A fitted model's guesses for known or invented materials (not simulated directly).

crystal & space group & method & electrical resistivity times electron MFP [×10⁻¹⁶ Ω m²] \\
\hline
orthorhombic Sr$_3$Ni$_2$As$_3$ & Cmcm, #63 & ML-r²SCAN & 39.7 \\
tetragonal La$_8$SnBi$_5$ & I$\bar{4}$, #82 & ML-r²SCAN+rVV10 & 45.5 \\
O2Au5Zn5 & Pna21 & ML-r²SCAN & 21.2 \\
TbGa2BiIr & C2/m & ML-r²SCAN & 23.4 \\
tetragonal CoMn$_{12}$Ga$_3$ & P4/mmm, #123 & ML-r²SCAN & 16.5 \\
orthorhombic Pd$_2$GaSn & Pmmn, #59 & ML-r²SCAN & 10.2 \\
monoclinic Mo$_2$Cr$_4$Zn$_3$C$_3$ & C2/c, #15 & ML-r²SCAN & 50.9 \\
tetragonal Y$_5$RuGa$_4$ & P4/mmm, #123 & ML-r²SCAN & 22.3 \\
orthorhombic Ba$_2$LaZr$_3$O$_9$ & Cmmm, #65 & ML-r²SCAN+U & 35.3 \\
hexagonal La$_2$PtIn$_3$ & P6$_3$/mmc, #194 & ML-r²SCAN & 23.5 \\
trigonal U$_3$Ge$_3$SeO$_2$ & P3m1, #156 & ML-r²SCAN & 50.3 \\
MgPd8Zn2 & C2/m & ML-r²SCAN & 16.7 \\
Zr2Ir5InSi2 & Cm & ML-r²SCAN & 21.1 \\
tetragonal ZrAu$_2$Zn & P4/mmm, #123 & ML-r²SCAN & 9.8 \\
monoclinic ZnIn$_7$Ni$_2$Rh$_6$ & C2, #5 & ML-r²SCAN & 18.3 \\
triclinic KPt$_4$Sn & P$\bar{1}$, #2 & ML-r²SCAN & 21.4 \\
tetragonal Y$_2$NiNbO & P4/mmm, #123 & ML-r²SCAN & 15.6 \\
tetragonal WMoGe$_4$ & P4/mmm, #123 & ML-r²SCAN & 42.3 \\
hexagonal Ba$_3$In$_2$Ni$_3$ & P6$_3$/mmc, #194 & ML-r²SCAN & 25.4 \\
rhombohedral La$_4$Y$_4$PdPt & R3m, #160 & ML-r²SCAN & 30.8 \\
monoclinic Sr$_8$PtBi$_2$ & C2/m, #12 & ML-r²SCAN & 67 \\
rhombohedral La$_2$MoCo$_6$Pd$_3$ & R3m, #160 & ML-r²SCAN & 27.7 \\
tetragonal Pb$_4$ScSe$_5$ & I4/mmm, #139 & ML-r²SCAN+rVV10 & 53.3 \\
BaVSe2S & Amm2 & ML-r²SCAN & 51.8 \\
cubic MnRh$_2$Ga & Fm$\bar{3}$m, #225 & ML-r²SCAN & 15.4 \\
tetragonal RhPt$_6$Al & P4/mmm, #123 & ML-r²SCAN & 8.2 \\
orthorhombic ZrNiZn$_{14}$ & Amm2, #38 & ML-r²SCAN & 17.0 \\
orthorhombic Al$_3$Fe$_4$AgRh$_5$ & Pmmn, #59 & ML-r²SCAN & 20.1 \\
rhombohedral Ag$_2$GaH & R3m, #160 & ML-r²SCAN & 11.8 \\
orthorhombic ScTiPt$_2$ & Pmma, #51 & ML-r²SCAN & 14.3 \\
SrCa2CeSe4 & P2/m & ML-r²SCAN+rVV10 & 57.8 \\
hexagonal Sr$_3$Au$_4$Al$_2$ & P$\bar{6}$m2, #187 & ML-r²SCAN & 16.6 \\